Formula	Symmetry	Functional	Hole mass [m_e]
SrMg2Ga2PI2N7	P21/c	ML-r²SCAN+rVV10	2.80
Cr13WO2F28	P1	ML-r²SCAN+U	27.1
CaZnAsH	P3m1	ML-r²SCAN	0.42
RaCuNbS4	I-4	ML-r²SCAN	2.69
Hg2BrF2	P-1	ML-r²SCAN+rVV10	1.70
ordered SrTe0.5Se0.5	R-3m	ML-r²SCAN+rVV10	0.69
sodium disulfide	Immm	ML-r²SCAN+rVV10	1.50
KLiThO3	P21/m	ML-r²SCAN	4.8
Ag4AuGa3(SO4)8	C2/m	ML-r²SCAN	9.8
Sr2ZnAs2	P21/c	ML-r²SCAN+rVV10	0.56
rubidium auride	Cm	ML-r²SCAN	0.62
Sr11InSb9	Iba2	ML-r²SCAN+rVV10	0.52
KNdCl4	P4/mmm	ML-r²SCAN+rVV10	1.80
BiO2Br4	P-1	ML-r²SCAN+rVV10	2.49
C2H16B9N	P21	ML-r²SCAN+rVV10	8.3
K2Pt(CO2)3Br3	Pmc21	ML-r²SCAN	3.3